Surrogate-model predictions

We ran surrogate r²SCAN on vacancy-mediated vanadium diffusion on the Si sublattice in 3C-silicon carbide [F-43m, No. 216] (charge state +2) and found that its migration barrier is 6.04 eV.